Estimates, from a fitted model

Columns: ML-estimated heat of formation [eV/at.]; ML-estimated highest optical phonon frequency [THz]
HSrN, -0.76 97.8
AlSiCo2, -0.55 11.3
MoEu3ZnO7, -2.83 20.1
Ag2S0.2Te0.8, -0.11 7.01
LaNaK2Cl6, -2.43 7.86
MgN6, 0.21 69.6
NbGe [#63], -0.47 9.14
Ru2Y, -0.26 8.05
Al3Cs5F14, -3.58 19.4
Na2CaH2CO5, -1.96 90.8
Ge0.9Se0.1, -0.05 8.05
GdSb2 [#194], -0.86 5.01
TmNaF4 [P-6], -3.99 13.4
SnRb3, -0.18 3.59
BiP [Fm-3m], -0.01 6.52
NiSr2SeO6, -2.12 23.4